Machine-learning estimates, not calculations

Calculations on CsCl-type YbPd(110) on a hexagonal Ru2B3(10-12) substrate with estimated r²SCAN+rVV10 yield a W_sep of 3.2 J/m2. With estimated r²SCAN+rVV10, we obtain for Cmc21 MoP2(010) on P63/m Si3N4(11-20) (remark: this method failed a lab check: work of separation) a W_sep of 1.4 J/m2. With estimated r²SCAN+rVV10, we obtain for L21 Co2FeAl(100) on a rhombohedral Ba3Nb2O8(01-12) substrate (remark: this method failed a lab check: work of separation) a W_sep of 0.9 J/m2. With estimated r²SCAN+rVV10, we obtain for tetragonal Ta3B2(111) on a monoclinic TaAs2(20-1) substrate a W_sep of 3.8 J/m2. With estimated r²SCAN+rVV10, we obtain for B27-TiB(001) on a trigonal TiS2(0001) substrate (remark: this method failed a lab check: work of separation) a W_sep of 2.5 J/m2. With estimated r²SCAN+rVV10, we obtain for cubic Si(100) on a tetragonal BaSrTi2O6(100) [perovskite (110)] substrate a W_sep of 1.6 J/m2. Calculations on cubic Pd13Te3(111) on a rhombohedral Bi(0001) substrate with estimated r²SCAN+rVV10 yield a W_sep of 1.6 J/m2. With estimated r²SCAN+rVV10, we obtain for orthorhombic Pd2B(101) on an orthorhombic AlGaN2(100) [wurtzite (11-20)] substrate (remark: this method failed a lab check: work of separation) a W_sep of 2.1 J/m2. Calculations on Pnma TiB(210) on P4/mmm NbRu(110) with estimated r²SCAN+rVV10 yield a W_sep of 4.8 J/m2. Calculations on tetragonal CoPt(001) on a cementite-type Cr3C(011) substrate with estimated r²SCAN+rVV10 yield a W_sep of 4.9 J/m2. Calculations on hexagonal Ti2InN(0001) on a cubic LaZn(100) substrate with estimated r²SCAN+rVV10 yield a W_sep of 3.3 J/m2. With estimated r²SCAN+rVV10, we obtain for Ir(111) on Ga2O3(100) (β-gallia structure) (remark: this method failed a lab check: a work of adhesion's change between two substrates) a W_sep of 0.9 J/m2. Calculations on orthorhombic TiGe2(010) on a cubic ErSb(100) substrate with estimated r²SCAN+rVV10 yield a W_sep of 1.2 J/m2. With estimated r²SCAN+rVV10, we obtain for rock-salt PaAs(100) on a Pu2C3-type Y2C3(110) substrate a W_sep of 1.8 J/m2. Calculations on the interface between Pt(111) and Ta2O5(111) with estimated r²SCAN+rVV10 (remark: this method failed a lab check: a work of adhesion's change between two substrates) yield a W_sep of 1 J/m2. With estimated r²SCAN+rVV10, we obtain for body-centered tetragonal In(101) on a hexagonal BaAgP(10-12) substrate (remark: this method failed a lab check: work of separation) a W_sep of 1 J/m2. Calculations on body-centered tetragonal In(101) on a trigonal MgBe2N2(10-11) substrate with estimated r²SCAN+rVV10 (remark: this method failed a lab check: work of separation) yield a W_sep of 0.4 J/m2. Calculations on fluorite-type PtIn2(111) on a monoclinic TiO(20-1) substrate with estimated r²SCAN+rVV10 yield a W_sep of 1.7 J/m2. Calculations on tetragonal Sn(110) on a tetragonal ZrH2(101) substrate with estimated r²SCAN+rVV10 yield a W_sep of 1.5 J/m2. With estimated r²SCAN+rVV10, we obtain for cubic SrPd2(111) on a cubic BP(111)B substrate (remark: this method failed a lab check: work of separation) a W_sep of 2.2 J/m2. Calculations on fcc Cu(100) on a cubic CoAl2O4(100) substrate with estimated r²SCAN+rVV10 (remark: this method failed a lab check: work of separation) yield a W_sep of 1.6 J/m2. With estimated r²SCAN+rVV10, we obtain for antiperovskite Ti3AlN(110) on a tetragonal Pb2ZrTiO6(100) [perovskite (110)] substrate (remark: this method failed a lab check: work of separation) a W_sep of 3.3 J/m2. With estimated r²SCAN+rVV10, we obtain for L21 Co2FeAl(110) on a cubic ScSb(100) substrate a W_sep of 2.2 J/m2. Calculations on cubic HfW2(111) on a cubic ErAuSn(110) substrate with estimated r²SCAN+rVV10 (remark: this method failed a lab check: work of separation) yield a W_sep of 3.6 J/m2. Calculations on cubic Rb2S(110) on a rhombohedral ZnSnF6(01-12) substrate with estimated r²SCAN+rVV10 yield a W_sep of 0.6 J/m2. With estimated r²SCAN+rVV10, we obtain for orthorhombic ZrGe2(010) on a tetragonal ZnGeAs2(100) substrate (remark: this method failed a lab check: work of separation) a W_sep of 1.6 J/m2. With estimated r²SCAN+rVV10, we obtain for cubic RuAl(111) on a β-W(100) substrate a W_sep of 6.1 J/m2. With estimated r²SCAN+rVV10, we obtain for Fm-3m Pb(100) on Fm-3m Rh(100) a W_sep of 2.9 J/m2. Calculations on fcc Co(100) on an orthorhombic Bi2GeO5(110) substrate with estimated r²SCAN+rVV10 (remark: this method failed a lab check: work of separation) yield a W_sep of 1 J/m2. With estimated r²SCAN+rVV10, we obtain for cubic PdCu3(100) on an orthorhombic CsPbBr3(010) substrate (remark: this method failed a lab check: work of separation) a W_sep of 0.9 J/m2. Calculations on bcc W(110) on a zircon-type HfSiO4(110) substrate with estimated r²SCAN+rVV10 (remark: this method failed a lab check: work of separation) yield a W_sep of 1.7 J/m2. With estimated r²SCAN+rVV10, we obtain for hexagonal Cd(0001) on a cubic NaBr(110) substrate (remark: this method failed a lab check: work of separation) a W_sep of 0.3 J/m2.